These calculated values have been blurred a little, so none is exact.

The approximate r2SCAN result for the binding energy (positive if they attract) (Li_Ga(+1) + Ti_Ga(+1) → Li_Ga–Ti_Ga(+2)) of Li on Ga's site next to Ti on Ga's site in beta-Ga2O3 (C2/m) is about -0.18 eV.
In this work, the conduction offset (film less substrate) for orthorhombic CaNb2O4(011) deposited on monoclinic HfO2(10-1) at the approximate r2SCAN+rVV10 with HSE06 band edges level is -0.12 eV.
Within approximate r2SCAN, the segregation energy (from the interior of Si0.25Ge0.75) for Ge on (001)-oriented Si0.25Ge0.75 with Tl occupying Ge or Si lattice sites at the interface (0.79×10¹⁴ cm⁻²) (remark: the alloy is an ordered stand-in) comes to about -0.11 eV.
For C(O)-Ga(Zr) in m-ZrO2, we find the approximate r2SCAN metastable transition level above valence band (0/-1) to be about 2.96 eV.
With approximate r2SCAN, the upper bound on the migration barrier (in all three dimensions) for interstitial Mn diffusion in corundum Al2O3 (singly positive) (remark: At the highest saddle the closed shell isn't the lowest electronic state; If the spin changes on the way, to 4 unpaired electrons, the barrier in r2SCAN could be as low as 2.69 eV; If the spin changes on the way, to 4 unpaired electrons, the barrier in HSE06 could be as low as 2.47 eV; If the spin changes on the way, to 2 unpaired electrons, the barrier in r2SCAN in the smaller cell could be as low as 3.43 eV) is 4.9 eV.
Density functional theory with approximate r2SCAN puts the energy relative to the main interface site (in place of Ge, in the interior of Ge) for the Ge/Si(001) heterojunction with Mg on an interfacial Ge or Si site (1.69×10¹⁴ cm⁻²) at about -0.1 eV.
With approximate r2SCAN, the unrelaxed work of separation for a Re3La electrode on a-Al2O3 (remark: a learned potential made the glass) is about 2.68 J/m².
For the electron barrier of Si(111) with a CrSi overlayer, with Mg segregation (remark: this method failed its lab check), approximate r2SCAN with HSE06 band edges yields 0.9 eV.
Using approximate r2SCAN+rVV10 with HSE06 band edges, we find that the conduction offset (film less substrate) for rhombohedral KLaTe2(10-11) deposited on tetragonal MnO2(100) is about 1.5 eV.
When Mg in Co at 400 K is treated with approximate r2SCAN, the segregation energy at the deepest site is -1.16 eV.
The approximate HSE06 + spin-orbit coupling data give the hole barrier from the first layer into the second for the interface of Al0.875Ga0.125As0.1875Sb0.8125 with GaAsSb (Sb fraction 0.875) (substrate: GaSb(110)) as about -0.5 eV.
Property: electron barrier; system: cubic NaI(110) covered by cubic Ni(111) (remark: this method failed a lab check: a barrier's change between two metals on one substrate); approximate r2SCAN+rVV10 with HSE06 band edges value: 1.50 eV.
For vacancy-assisted diffusion of substitutional Al on Ir sites in fcc Ir, the approximate r2SCAN solute-vacancy binding energy (positive if they attract) is about -0.09 eV.
Approximate HSE06 | C on N's site next to Cd on Ga's site in wurtzite GaN (P63mc) | metastable transition level below conduction band (+3/+2) | 2.95 eV
Note on a Σ19(331) boundary in iridium with phosphorus occupying interstitial position 1: segregation energy per defect with approximate r2SCAN is -2.16 eV.
